Machine-learning estimates, not calculations

compound, functional, remark, work of separation [J/m²]
P6/mmm YB2(11-20) on Fm-3m Li2S(110), ML-r²SCAN+rVV10, this method failed a lab check: work of separation, 1.4
W(110)/Al₂O₃(100) (β-gallia type) interface, ML-r²SCAN+rVV10, this method failed a lab check: a work of adhesion's change between two substrates, 0.8
tetragonal ZrO₂(001) on a rhombohedral Ga₂O₃(01-12) substrate, ML-r²SCAN+rVV10, -, 2.4
Ni₃Ge(100) on a BAsO₄(100) substrate, ML-r²SCAN+rVV10, this method failed a lab check: work of separation, 0.8
LaMg₃(110) on a TiGa₃(112) substrate, ML-r²SCAN+rVV10, -, 2.1
TaSi₂(0001) on a Ni₃Sn₄(20-1) substrate, ML-r²SCAN+rVV10, -, 2.8
Ta(111) on a CoGa(111) substrate, ML-r²SCAN+rVV10, -, 5.1
RbAgO(110) on a Ge₂Sb₂Te₅(0001) substrate, ML-r²SCAN+rVV10, -, 0.3
Fd-3m LaPt2(110) on F-43m ZnSe(100), ML-r²SCAN+rVV10, this method failed a lab check: work of separation, 1.5
P4/nmm SnO(001) on P-43m Cu3VSe4(100), ML-r²SCAN+rVV10, -, 0.7
Tl(0001)/niobium monoxide-structured NbO(110) interface, ML-r²SCAN+rVV10, "this method has passed no lab check, and failed one on pairs that react", 1.7
Na₂PtO₂(001) on a rhombohedral MoS₂(0001) substrate, ML-r²SCAN+rVV10, -, 0.5
Si(110) on a TlF(001) substrate, ML-r²SCAN+rVV10, -, 1.1
Co₂Si(001) on a Zn(10-10) substrate, ML-r²SCAN+rVV10, -, 2.8
Fm-3m Li3Sb(111) on Fm-3m Na2S(111), ML-r²SCAN+rVV10, -, 0.7
Pd₂Ge(11-21) on a Pd₂Si(11-21) substrate, ML-r²SCAN+rVV10, -, 3.1
Ru(10-11) on an Ir₂P(110) substrate, ML-r²SCAN+rVV10, -, 4.8
IrO₂(100) on a TaN(10-10) (P-6m2) substrate, ML-r²SCAN+rVV10, -, 1.8
Rh(100) on a SrTa₂O₆(100) substrate, ML-r²SCAN+rVV10, this method failed a lab check: work of separation, 1.2
I-42m V3S(110) on P-4m2 InGaSb2(100) [zincblende (110)], ML-r²SCAN+rVV10, this method failed a lab check: work of separation, 1.6
ZrSiS(001) on a Co₂MnSi(211) substrate, ML-r²SCAN+rVV10, -, 1.5
Al(100) on a PdTe₂(0001) substrate, ML-r²SCAN+rVV10, -, 1.1
SrMg(100) on an YGa₂(10-11) substrate, ML-r²SCAN+rVV10, -, 1.7
BiOI(001) on a ZnSe₂(100) substrate, ML-r²SCAN+rVV10, -, 0.2
Ca(001)/rock salt-structured HfC(110) interface, ML-r²SCAN+rVV10, "this method has passed no lab check, and failed one on pairs that react", 2.7
LaZn(100) on a Ti₂C(100) substrate, ML-r²SCAN+rVV10, -, 2.7
MoO₃(100) on a Ga₂Se₃(010) substrate, ML-r²SCAN+rVV10, -, 0.3
Cu(111) on a Pb₃O₄(110) substrate, ML-r²SCAN+rVV10, this method failed a lab check: work of separation, 1.1
ZrTe(10-10) on a hexagonal Si₃N₄(10-10) substrate, ML-r²SCAN+rVV10, this method failed a lab check: work of separation, 0.6
AgCuS(010) on a Rb₂S(110) substrate, ML-r²SCAN+rVV10, -, 0.5
Bi(0001) on a Sm₂O₂Se(01-11) substrate, ML-r²SCAN+rVV10, this method failed a lab check: work of separation, 0.2
Ag₃Sn(001) on a SnO₂(101) substrate, ML-r²SCAN+rVV10, this method failed a lab check: work of separation, 1.1